According to ML-r2SCAN+rVV10, Be$_{7}$SnTe$_{8}$ (P3m1) has an estimated E$_{g}$ of 0.73 eV.
According to ML-r2SCAN, non-crystalline Ta$_{2}$O$_{5}$-SrO-HfO$_{2}$ (39.4 mol% SrO and 9.1 mol% HfO$_{2}$, balance Ta$_{2}$O$_{5}$) (remark: a learned potential made the glass) has a static dielectric constant ε$_{0}$ of 16.5.
According to ML-r2SCAN, RbAl$_{7}$Si$_{2}$F$_{30}$ (R$\bar{3}$) has a modulus of elasticity in shear of 39.5 GPa.
According to ML-r2SCAN, a dilute Cu dopant in face-centered cubic gold has an impurity solution energy relative to its pure element of 0.02 eV.